Estimated by a model fitted to DFT

Si2N2O (Cmc21), Mn migration by the interstitial mechanism, orthorhombic, charge +2 by ML-HSE06 → kinetic barrier to long-range diffusion 0.45 eV
SiC (P63mc), interstitial copper diffusion, 4H, charge -1 by ML-predicted r2SCAN → migration barrier 1.18 eV